Machine-learning estimates for real and hypothetical materials (not simulated directly)

K2Sr2Mg2V4O15 in P4/mmm was studied in ML-r2SCAN, where its elastic constant (C33) equals 111 GPa.
tetragonal Co2 La1 Pd2 in I4/mmm was studied in ML-r2SCAN, where its elastic constant (C33) equals 167 GPa.